Estimated by a model fitted to DFT

When orthorhombic IrGe (001) on a hexagonal Re (0001) substrate is calculated with ML-estimated r2SCAN+rVV10, the W_sep is 3.72 J/m2.
When orthorhombic TiSi (210) on a hexagonal Re (0001) substrate is calculated with ML-estimated r2SCAN+rVV10, the W_sep is 4.4 J/m2.
We ran ML-estimated r2SCAN+rVV10 on TiO2 (112) [I41/amd] on a loellingite FeAs2 (010) substrate and found that its W_sep is 1.26 J/m2.
We ran ML-estimated r2SCAN+rVV10 on MAX-phase Ti2AlN (0001) on an α-V2C (010) substrate and found that its W_sep is 4.97 J/m2.
We ran ML-estimated r2SCAN+rVV10 on rhombohedral BaSiF6 (10-10) on a cubic Y2Ti2O7 (100) substrate and found that its W_sep is 0.94 J/m2.
When tetragonal PdHg (110) on a tetragonal Ti2N (111) substrate is calculated with ML-estimated r2SCAN+rVV10, the W_sep is 3.02 J/m2.
When orthorhombic Zr3AlN (001) on a cubic LaNi2 (111) substrate is calculated with ML-estimated r2SCAN+rVV10, the W_sep is 2.4 J/m2.
We ran ML-estimated r2SCAN+rVV10 on orthorhombic SrCaSn (100) on a half-Heusler LiZnN (110) substrate and found that its W_sep is 1.22 J/m2.
We ran ML-estimated r2SCAN+rVV10 on trigonal Si3N4 (10-10) on a double perovskite Ca3WO6 (010) substrate and found that its W_sep is 3.17 J/m2.
When hexagonal MnAs (10-11) on an orthorhombic Ca3GeO (121) substrate is calculated with ML-estimated r2SCAN+rVV10 (remark: this method failed a lab check: work of separation), the W_sep is 1.47 J/m2.
We ran ML-estimated r2SCAN+rVV10 on hexagonal MoC (10-10) on a cubic ZrN (100) substrate and found that its W_sep is 3.16 J/m2.
When rhombohedral Sb2Te3 (0001) on an orthorhombic RuSb2 (010) substrate is calculated with ML-estimated r2SCAN+rVV10, the W_sep is 0.36 J/m2.
When cubic HoTl (100) on a monoclinic TiS3 (001) substrate is calculated with ML-estimated r2SCAN+rVV10 (remark: this method failed a lab check: work of separation), the W_sep is 3.26 J/m2.
We ran ML-estimated r2SCAN+rVV10 on Pm-3m TmAu(111) on Fm-3m GeTe(100) (remark: this method failed a lab check: work of separation) and found that its W_sep is 2.02 J/m2.
When cubic Ir (100) on a fcc Rh (110) substrate is calculated with ML-estimated r2SCAN+rVV10, the W_sep is 5.55 J/m2.
When cubic Ge (100) on a rhombohedral RbLuSe2 (11-20) substrate is calculated with ML-estimated r2SCAN+rVV10, the W_sep is 0.82 J/m2.
We ran ML-estimated r2SCAN+rVV10 on Fm-3m Co2FeAl(100) on P-6m2 WC(10-10) and found that its W_sep is 5.87 J/m2.
We ran ML-estimated r2SCAN+rVV10 on monoclinic Pt6Si5 (001) on a hcp Lu (10-11) substrate and found that its W_sep is 4.51 J/m2.
We ran ML-estimated r2SCAN+rVV10 on orthorhombic Ni2Ge (101) on a hexagonal Y5Ge3 (0001) substrate and found that its W_sep is 2.92 J/m2.
We ran ML-estimated r2SCAN+rVV10 on Mo(110) on TaB(111) (CrB structure) (remark: this method has passed no lab check, and failed one on pairs that react) and found that its W_sep is 5.08 J/m2.
When RuAl(110) on AlPO4(10−12) (berlinite structure) is calculated with ML-estimated r2SCAN+rVV10 (remark: this method failed a lab check: a work of adhesion's change between two substrates), the W_sep is 0.92 J/m2.
We ran ML-estimated r2SCAN+rVV10 on rhombohedral RbYS2 (11-20) on a tetragonal LiOH (001) substrate and found that its W_sep is 0.51 J/m2.
We ran ML-estimated r2SCAN+rVV10 on orthorhombic SrHfO3 (010) on a rhombohedral RbHoO2 (0001) substrate and found that its W_sep is 0.36 J/m2.
When cubic Sc4C3 (110) on a cubic PbSe (100) substrate is calculated with ML-estimated r2SCAN+rVV10, the W_sep is 1.9 J/m2.